| crystal | symmetry | method | net spin moment [Bohr magnetons per atom] |
|---|---|---|---|
| Ba2Am5V3O12 | P-3 | ML-DFT (r2SCAN) | 1.372 |
| As1 Ge3 Hf4 S4 | Pmm2 | ML-DFT (r2SCAN) | 0.000 |
| Sr7YCu8O16 (strontium yttrium copper oxide) | I4/mmm | ML-r2SCAN+U | 0.000 |
| NaLa3In2Se8 | Cmc21 | ML-DFT (r2SCAN) | 0.000 |